Estimates for ideal, clean interfaces

1. Pa-3 PdAs2(111) on Pnma BaBr2(001): surrogate r²SCAN+rVV10 (remark: this method failed a lab check: work of separation) ideal work of separation (W_sep) 0.6 J/m2
2. C2/m BaBiO3(10-1) on R-3m B6P(10-11): surrogate r²SCAN+rVV10 ideal work of separation (W_sep) 3.6 J/m2
3. P63/mmc Tm(10-11) on P6/mmm ZrB2(0001): surrogate r²SCAN+rVV10 ideal work of separation (W_sep) 4.5 J/m2
4. Im-3m Li(111) on Fd-3m LaNi2(111): surrogate r²SCAN+rVV10 ideal work of separation (W_sep) 1.7 J/m2
5. Pm-3m HoTl(110) on R-3m Ge4As2Te7(0001): surrogate r²SCAN+rVV10 (remark: this method failed a lab check: work of separation) ideal work of separation (W_sep) 1.2 J/m2
6. film of P2₁/m Ir₄Si₅(001) on Ibam SiSe₂(010): surrogate r²SCAN+rVV10 (remark: this method failed a lab check: work of separation) ideal work of separation (W_sep) 0.5 J/m2
7. film of Pnma PbBr₂(001) on R-3 In₆WO₁₂(11-20): surrogate r²SCAN+rVV10 ideal work of separation (W_sep) 0.7 J/m2
8. film of P-4m2 Ga₂AsP(100) [zincblende (110)] on Pm-3m KMgH₃(100): surrogate r²SCAN+rVV10 ideal work of separation (W_sep) 0.7 J/m2
9. Ce(111)/Ti-terminated Ti₂SC(0001) stack: surrogate r²SCAN+rVV10 (remark: this method has passed no lab check, and failed one on pairs that react) separation work 2.9 J/m2
10. film of Fm-3m Li₃Sb(110) on Pnma Ca₃SiO(110): surrogate r²SCAN+rVV10 ideal work of separation (W_sep) 0.9 J/m2
11. film of Pbam Ru₅Si₃(010) on Pm-3m NdCd(110): surrogate r²SCAN+rVV10 ideal work of separation (W_sep) 3.6 J/m2
12. I41/amd YSi2(001) on Fd-3m Ge(100): surrogate r²SCAN+rVV10 (remark: this method failed a lab check: work of separation) ideal work of separation (W_sep) 2.3 J/m2
13. CuAu(101)/NbC(001) stack: surrogate r²SCAN+rVV10 (remark: this method has passed no lab check, and failed one on pairs that react) separation work 2 J/m2
14. film of P2₁ Te₂O₅(001) on R-3c RhF₃(01-12): surrogate r²SCAN+rVV10 ideal work of separation (W_sep) 2 J/m2
15. film of Pm-3m ScAl₃(110) on Cmme Pb₂OClF(001): surrogate r²SCAN+rVV10 (remark: this method failed a lab check: work of separation) ideal work of separation (W_sep) 1.3 J/m2
16. film of P-3m1 MgCl₂(0001) on R-3m Bi₂Se₃(0001): surrogate r²SCAN+rVV10 ideal work of separation (W_sep) 0.2 J/m2
17. Pd(111) on YOF(0001) (rhombohedral oxyfluoride structure): surrogate r²SCAN+rVV10 (remark: this method failed a lab check: a work of adhesion's change between two substrates) separation work 0.6 J/m2
18. film of Immm Ti₃B₄(001) on Fm-3m NiSi₂(110): surrogate r²SCAN+rVV10 ideal work of separation (W_sep) 3.2 J/m2
19. film of Pm-3n Nb₃Pt(110) on C2/c Ta₆S(10-1): surrogate r²SCAN+rVV10 ideal work of separation (W_sep) 5.1 J/m2
20. film of I4₁/amd HfSiO₄(101) on I-42d AgGaS₂(110): surrogate r²SCAN+rVV10 ideal work of separation (W_sep) 0.9 J/m2
21. film of R-3m CaUO₄(01-12) on P-3m1 Ho₂O₂Se(0001): surrogate r²SCAN+rVV10 ideal work of separation (W_sep) 1.6 J/m2
22. film of P6₃/mmc Ti₂AlN(0001) on I4/mmm NbPd₃(112): surrogate r²SCAN+rVV10 ideal work of separation (W_sep) 4.6 J/m2
23. film of I4₁/amd CaCrO₄(101) on R-3m CuGaO₂(01-12): surrogate r²SCAN+rVV10 ideal work of separation (W_sep) 0.9 J/m2
24. Pm-3m YZn(100) on Aea2 Si2CN4(100): surrogate r²SCAN+rVV10 (remark: this method failed a lab check: work of separation) ideal work of separation (W_sep) 2.3 J/m2
25. film of P6/mmm TiB₂(0001) on Fm-3m Cu(110): surrogate r²SCAN+rVV10 ideal work of separation (W_sep) 4.3 J/m2
26. P42/mnm IrO2(101) on P6/mmm MgB2(0001): surrogate r²SCAN+rVV10 ideal work of separation (W_sep) 3.9 J/m2
27. film of Ibam V₆Si₅(110) on F-43m AlSb(110): surrogate r²SCAN+rVV10 (remark: this method failed a lab check: work of separation) ideal work of separation (W_sep) 1.7 J/m2
28. Im-3m Ta(100) on P-4m2 AlInP2(100) [zincblende (110)]: surrogate r²SCAN+rVV10 (remark: this method failed a lab check: work of separation) ideal work of separation (W_sep) 3.5 J/m2
29. film of Fd-3m LaPt₂(111) on P6₃/mmc Ti₂GaC(0001): surrogate r²SCAN+rVV10 ideal work of separation (W_sep) 3.5 J/m2
30. P42/mnm IrO2(100) on R-3m AgInO2(11-20): surrogate r²SCAN+rVV10 (remark: this method failed a lab check: work of separation) ideal work of separation (W_sep) 1.8 J/m2
31. film of P6₃/mmc WB₂(10-12) on I4/mmm MoSi₂(101): surrogate r²SCAN+rVV10 ideal work of separation (W_sep) 3.2 J/m2
32. film of Fm-3m Co₂MnSi(111) on R-3m LiRhO₂(0001): surrogate r²SCAN+rVV10 (remark: this method failed a lab check: work of separation) ideal work of separation (W_sep) 1.4 J/m2